Crystal, Symmetry, System, Method, Remark, Transition level above valence band (0/-1) [eV]
CaSiO3, P-1, Li on Ca's site, ML-HSE06, further charges may be stable, 0.95
H5C6N5, "C2/m, monoclinic", Cu in an interstitial position (Cu_{i}), ML-HSE06, further charges may be stable, 3.50
Hf2B2O7, "P-1, triclinic", N substituting for O (N_{O}), ML-HSE06, further charges may be stable, 2.17
In2CdCl6, "R3, rhombohedral", Cd self-interstitial (Cd_{i}), ML-DD-RSH-CAM, further charges may be stable, 3.59
Cu4Na2S3, "C2/m, monoclinic", Br substituting for S (Br_{S}), ML-r2SCAN with HSE06 band edges, further charges may be stable, 0.69
BaMg2Sb2, P-3m1, Co on Sb's site, ML-HSE06, further charges may be stable, 0.52
Ta4Sr5O15, "P-3m1, trigonal", Ge substituting for Sr (Ge_{Sr}), ML-DD-RSH-CAM, further charges may be stable, 5.29
CdCuAgSiSe4, "I-4, tetragonal", Li substituting for Cd (Li_{Cd}), ML-r2SCAN with HSE06 band edges, further charges may be stable, 0.06
Be2Na4K2O5, "P42/mnm, tetragonal", N substituting for O (N_{O}), ML-r2SCAN with HSE06 band edges, further charges may be stable, 3.26
AgGaGeS4, I-4, Al on Ge's site, ML-HSE06, further charges may be stable, 0.37
SnMg2SiP4, "C2/m, monoclinic", P vacancy (V_{P}), ML-DD-RSH-CAM, further charges may be stable, 1.50
C3H10BaNO9P3, P-1, F on O's site, ML-r2SCAN+rVV10 with HSE06 band edges, further charges may be stable, 4.51
Hf3GeO8, "P-43m, cubic", Dy substituting for Hf (Dy_{Hf}), ML-r2SCAN with HSE06 band edges, further charges may be stable; 4f levels left out, 0.76
SrZn7O8, Cm, Li on Sr's site, ML-DD-RSH-CAM, further charges may be stable, 1.74
ThNBr (thorium nitride bromide), "P4/nmm, tetragonal", Te substituting for Th (Te_{Th}), ML-HSE06, further charges may be stable, 2.28
Sr4Sb6O19, "I23, cubic", Ru substituting for Sb (Ru_{Sb}), ML-r2SCAN with HSE06 band edges, further charges may be stable, 2.30
Mg2GeO4, Fd-3m, Cl on O's site, ML-r2SCAN with HSE06 band edges, further charges may be stable, 4.75
AlSr2N3, "C2/c, monoclinic", Al vacancy (V_{Al}), ML-HSE06, further charges may be stable, 1.53
Ga2ZnGeN4, "I-42m, tetragonal", C substituting for N (C_{N}), ML-DD-RSH-CAM, further charges may be stable, 1.70
Ca2ThSi8O20, I422, P on Si's site, ML-HSE06, further charges may be stable, 5.50
FeBa2SbO6, "Fm-3m, cubic", Mg substituting for Fe (Mg_{Fe}), ML-r2SCAN with HSE06 band edges, further charges may be stable, 0.50
TaSrOF5, "Pmmn, orthorhombic", F self-interstitial (F_{i}), ML-r2SCAN with HSE06 band edges, further charges may be stable, 2.17
SnBeAg2S4, "I-42m, tetragonal", Ag vacancy (V_{Ag}), ML-HSE06, further charges may be stable, 0.12
CuAlO2 (copper aluminum oxide), "P63/mmc, hexagonal", Pm substituting for Cu (Pm_{Cu}), ML-HSE06, further charges may be stable; 4f levels left out, 3.26
orthorhombic bismuth metasilicate, "Cmc21, orthorhombic", N substituting for Si (N_{Si}), ML-HSE06, further charges may be stable, 2.07
Sn2Zn5Ge3As3P7, "P21/m, monoclinic", P vacancy (V_{P}), ML-HSE06, further charges may be stable, 0.50
TaInSr2O6, "C2/m, monoclinic", Li substituting for Sr (Li_{Sr}), ML-DD-RSH-CAM, further charges may be stable, 1.84
ZrCu2BaS4, "P-31c, trigonal", Zr vacancy (V_{Zr}), ML-DD-RSH-CAM, further charges may be stable, 0.36
CdBeTe2, I-42d, interstitial Be, ML-r2SCAN+rVV10 with HSE06 band edges, further charges may be stable, 2.15
In2Zn3Se6, "R3, rhombohedral", Ni substituting for In (Ni_{In}), ML-r2SCAN+rVV10 with HSE06 band edges, further charges may be stable, 0.78
In2O3 (indium oxide), "Ia-3, cubic", Mg substituting for In (Mg_{In}), ML-r2SCAN, further charges may be stable, 0.90
Ga4SbP3, P-43m, Mg on Ga's site, ML-HSE06, further charges may be stable, 0.06